# Estimates from a network trained on simulations for materials that may not exist (not simulated directly)

| crystal | symmetry | functional | high-frequency dielectric constant ε∞ |
|---|---|---|---|
| Sn₃W₁₀Se₉S₁₄ | P-62c, #190 | ML-HSE06 | 10.8 |